At the ML-r²SCAN+rVV10 shifted to the HSE06 gap level, F6 H12 N2 O1 Ru1 Se6 [P2_1] shows a n(589 nm) of 2.0.